Estimates, from a fitted model

For each compound: ML-estimated Young modulus [GPa]; ML-estimated enthalpy of formation from the elements [eV atom⁻¹]; ML-estimated highest phonon frequency [wavenumbers]; ML-estimated Debye temperature [kelvin]
Ti2Nb3N3O2, 357 -1.9 645 550
Ba0.42Ni4Sb11.1Sn0.9, 109 -0.24 218 260
Sc0.5Ti0.5C0.33As0.58, 187 -1.1 567 440
TeSn2, 48.1 -0.17 124 180
hafnium zirconium oxide (Hf4ZrO5), 291 -2.9 569 430
Zn0.6Ca1.4Te3O8, 59 -1.8 783 280
tantalum niobium carbide (Ta0.96Nb0.04C0.94), 509 -0.74 612 600
Sc1.01Yb0.99Si2O7, 200 -3.5 1084 560
Sc0.88Yb1.12Si2O7, 199 -3.5 1078 550
Mo0.39Ru0.61, 318 -0.02 253 430
Sc-Mn compound Sc2Mn (I4/mcm, tetragonal), 73 -0.14 247 300
ruthenium tungsten carbide (Ru0.37W0.63C), 507 -0.09 712 570
Zr3P2C3N2, 222 -1.0 1157 490
tantalum silicide (Ta6Si7), 313 -0.51 479 430
Sc-Ni compound Sc2Ni, 65 -0.38 253 310
Y6Si7Ni16, 188 -0.74 364 400
Ag2Se0.91S0.09 (P212121, orthorhombic), 34.6 -0.13 237 150
zirconium iridium carbide (Zr0.4Ir0.6C), 290 -0.34 898 400
HfSnTe4, 43.4 -0.60 195 160
hafnium tantalum boride (Hf0.2Ta0.8B2), 545 -0.74 840 650
titanium tungsten carbide (Ti0.5W0.5C), 519 -0.61 723 690
V-Nb compound V0.83Nb0.17, 104 -0.05 299 340
calcium gadolinium aluminum oxide (CaGd2Al2O7), 261 -3.6 745 590
cadmium carbide (Cd2C), 112 0.58 371 290
Sm1.96Nd0.04SrAl2O7, 257 -3.6 744 580
CTiV (Im-3m, cubic), 276 -0.66 668 600
Te2Pt3O2, 77 -0.40 503 190
AlBC, 314 -0.20 1186 950
zirconium zinc nickel antimonide (ZrZnNi2Sb2), 128 -0.60 242 310
HfNb4CN4, 426 -1.3 676 540
cerium vanadium phosphide (CeVP3) (Pbcm, orthorhombic), 155 -1.1 418 380
Al0.99Ga0.01Sb, 75 -0.25 332 300